Estimates for ideal, clean interfaces

{"formula": "Nb4O5(101) grown on KAgO(110)", "xc": "ML-predicted r²SCAN+rVV10", "remark": "this method failed a lab check: work of separation", "ideal work of separation [J/m²]": 1.53}
{"formula": "SrTl(110) grown on cubic La2O3(110)", "xc": "ML-predicted r²SCAN+rVV10", "remark": "this method failed a lab check: work of separation", "ideal work of separation [J/m²]": 1.18}
{"formula": "Na(110) grown on Ti(10-11)", "xc": "ML-predicted r²SCAN+rVV10", "ideal work of separation [J/m²]": 1.2}
{"formula": "Ru7B3(0001) grown on Ir(110)", "xc": "ML-predicted r²SCAN+rVV10", "ideal work of separation [J/m²]": 4.85}
{"formula": "I41md NbAs(001) on P42/mnm RuIn3(001)", "xc": "ML-predicted r²SCAN+rVV10", "remark": "this method failed a lab check: work of separation", "ideal work of separation [J/m²]": 2.87}
{"formula": "hexagonal La(0001) grown on MgB4(001)", "xc": "ML-predicted r²SCAN+rVV10", "remark": "this method failed a lab check: work of separation", "ideal work of separation [J/m²]": 2.78}
{"formula": "Cmcm Zr3AlN(010) on Pm-3n Mo3Ge(100)", "xc": "ML-predicted r²SCAN+rVV10", "ideal work of separation [J/m²]": 3.95}
{"formula": "Nb5Te4(110) grown on Co2MnSi(111)", "xc": "ML-predicted r²SCAN+rVV10", "ideal work of separation [J/m²]": 2.31}